Machine-learning estimates, not calculations

Formula & System & Theory & Association energy (positive = bound) for EF at the CBM [eV] \\
\hline
4H-silicon carbide & Cl–Si complex (Cl_Si–Si_C) & ML-HSE06 & 1.72 \\